Values estimated by a neural network for known or invented materials (not first-principles results)

ML-r2SCAN+U run on gallium niobate (space group C2/m) finished: elastic stiffness constant C33 = 288 GPa
ML-r2SCAN run on PdGe5 (space group P-1) finished: interband contribution to ε_2 at 1 eV = 28.3
ML-r2SCAN run on AgIrS2 (space group R-3m) finished: predicted smallest direct gap including spin–orbit coupling (SOC) = 1.44 eV
ML-r2SCAN+rVV10 run on trigonal SrSb2O6 (10-12) on a tetragonal MgSiAs2 (110) substrate, fit 3 finished: dipole potential step across the interface = -0.25 eV